Properties predicted by machine learning for real and hypothetical materials (not simulated directly):

According to ML-HSE06 hybrid DFT, Mg3N2 (P63/mmc) has a high-frequency dielectric constant ε_∞ of 4.78. According to ML-HSE06+D3, Na4MnGe2Se6 (R3m, No. 160) has a high-frequency dielectric constant ε_∞ of 6.02. According to ML-r2SCAN meta-GGA, LiCuMg2Te3 (Imm2, No. 44) has a high-frequency dielectric constant ε_∞ of 6.02. At the ML-PBEsol+U level, HfZrGe2O8 (Pm) shows a high-frequency dielectric constant ε_∞ of 4.42.